{"formula": "CdF2", "sg": "I41/amd", "case": "Cd migration by the interstitial mechanism, charge: 2, path: the easiest", "xc": "ML-r²SCAN on a learned potential's paths", "diffusion barrier [eV]": 0.40}
{"formula": "Ba2PbTiO6", "sg": "Amm2", "case": "O migration by the vacancy mechanism, charge: -2, path: the easiest", "xc": "ML-HSE06 on a learned potential's paths", "diffusion barrier [eV]": 0.57}